A fitted model's guesses for known or invented materials (not calculations).

Within ML-r²SCAN, Mg2InGa2 in P4/mbm is found to have an interband contribution to ε2 at 3 eV of 8.5.